# Surrogate-model predictions for known or invented materials

Cs2MgF5 in I4mm
functional: ML-r2SCAN+U+rVV10
hole effective mass mp*: 8 m0

YFeO3 in Pnma, Sc dopant on an Y site
functional: ML-r2SCAN with HSE06 band edges
remark: further charges may be stable
(0/1-) level relative to the valence band maximum: 3.7 eV